Estimated by a model fitted to DFT

Lu on Hf's site next to W on Hf's site in ferroelectric orthorhombic HfO2 was studied in surrogate HSE06, where its binding energy (positive if they attract) (Lu_Hf(-1) + W_Hf(-1) → Lu_Hf–W_Hf(-2)) equals -0.08 eV.